Surrogate-model predictions for known or invented materials.

* R-3m Bi2Te3(0001) on P4/mbm Nb3Si2(111): ML-r²SCAN+rVV10 (remark: this method failed a lab check) work of interfacial separation 1.67 J/m²